{"formula": "monolayer Sb₂Te₃/Ta(110) interface", "xc": "ML-r2SCAN+rVV10", "unrelaxed work of separation W_sep [J m⁻²]": 4.02}